Estimates, from a fitted model

Each compound, then its ML-estimated modulus of compression [GPa]
PbLaO2Br: 52
La0.11Fe0.89O2H: 130
CrCoB (space group No. 225): 272
K2Er2B2TeO10: 107
Sc0.01Yb0.99B12: 202